compound, space group, method, result
orthorhombic Tb2TiO5, -, ML-r²SCAN, ε∞ 4.17
Ca2ScF7, P21/c, ML-HSE06, ε∞ 2.26
Tl8Mo3O20(SeO4), P1, ML-r²SCAN, ε∞ 4.92
Pb2CaUO6, P1, ML-r²SCAN, optical dielectric constant calculated with r2SCAN 4.93
PbNd2Si2S8, Cc, ML-r2SCAN and r2SCAN+rVV10, ε∞ 6.05
Sb2CdZnTi2O9, P21/c, ML-HSE06, ε∞ 4.73
AgTeO4, C2/m, ML-HSE06, ε∞ 5.53
LaZnSiH, P3m1, ML-r²SCAN, optical dielectric constant calculated with r2SCAN 20.0